Machine-learning estimates for possibly hypothetical materials (not calculations).

a-InPSiOx (In:P:Si = 62:35:3) by ML-r²SCAN+rVV10 (remark: a learned potential made the glass) => ΔEf -2.16 eV per atom
As4Rb2Zn5 (Cmcm, #63) by ML-r²SCANh => predicted bandgap energy 1.03 eV
GaFeBr4 (Pnna) by ML-r²SCAN+rVV10 => formation enthalpy -0.69 eV per atom
CoH2Na2O6P2 (P212121, #19) by ML-HSE06 => electronic contribution to the dielectric constant 2.48